# Neural-network predictions for known or invented materials (not calculations)

crystal	space group	functional	remark	result
Ag(001) on GaPO4(01−12) (berlinite structure)	-	ML-r2SCAN+rVV10	this method failed a lab check	work of separation 0.7 J/m²
Sc2(TiN2)3	R-3c	ML-evGW0	-	predicted band gap 1.3 eV